## MgGe2O5 (space group #2), C dopant on an O site
ML-r2SCAN with HSE06 band edges results
remark: further charges may be stable
transition level above valence band (0/-1): 3.1 eV

## Sc2MgMnO6 (space group P21/c), at 300 K
ML-r2SCAN+U results
isotopically pure lattice thermal conductivity: 5 W/(m K)